Properties predicted by machine learning for known or invented materials (not simulated directly)

Calculations on orthorhombic Y$_2$Mg$_5$In (Amm2, no. 38) with ML-r²SCAN yield an elastic constant (C13) of 25 GPa.
Calculations on trigonal Bi$_6$MgGe$_2$Se$_{14}$ (P3, no. 143) with ML-r2SCAN+rVV10 yield an elastic constant (C13) of 24 GPa.
Calculations on orthorhombic AlTa$_6$Nb (Amm2, no. 38) with ML-r²SCAN yield an elastic constant (C13) of 152 GPa.
Calculations on Mn4Co3NiO8 (Pm) with ML-r2SCAN+U yield an elastic constant (C13) of 114 GPa.
Calculations on tetragonal ZnCrCu$_3$Pt$_3$ (P4/mmm, no. 123) with ML-r²SCAN yield an elastic constant (C13) of 173 GPa.
With ML-r2SCAN+rVV10, we obtain for orthorhombic YInN$_2$ (Pna2$_1$, no. 33) an elastic constant (C13) of 91 GPa.
Calculations on PrRhGe2 (Cmcm) with ML-r²SCAN yield an elastic constant (C13) of 89 GPa.
With ML-r²SCAN, we obtain for triclinic Rb$_2$Si$_3$Sn$_2$P$_3$Se$_5$ (P-1, no. 2) an elastic constant (C13) of 12 GPa.
Calculations on monoclinic CuNiTe (C2/m, no. 12) with ML-r2SCAN+rVV10 yield an elastic constant (C13) of 34 GPa.
Calculations on monoclinic AcLaEr$_6$S$_{12}$ (P2$_1$/m, no. 11) with ML-r²SCAN yield an elastic constant (C13) of 54 GPa.
Calculations on rhombohedral Ba$_2$AuAl (R3m, no. 160) with ML-r2SCAN+rVV10 yield an elastic constant (C13) of 7 GPa.
With ML-r2SCAN+rVV10, we obtain for monoclinic YNb$_6$V$_2$Se$_6$S$_{12}$ (P2$_1$/m, no. 11) an elastic constant (C13) of 18 GPa.
With ML-r²SCAN, we obtain for hexagonal YHfZn$_4$ (P6/mmm, no. 191) an elastic constant (C13) of 53 GPa.
Calculations on tetragonal La$_5$Y$_{14}$Co$_9$Ni$_7$Sn (I4/mcm, no. 140) with ML-r²SCAN yield an elastic constant (C13) of 50 GPa.
With ML-r²SCAN, we obtain for rhombohedral ordered Hf$_{0.75}$Zr$_{0.25}$Rh (R-3m, no. 166) an elastic constant (C13) of 140 GPa.
Calculations on monoclinic MgCoF$_5$ (P2$_1$/c, no. 14) with ML-r2SCAN+U yield an elastic constant (C13) of 44 GPa.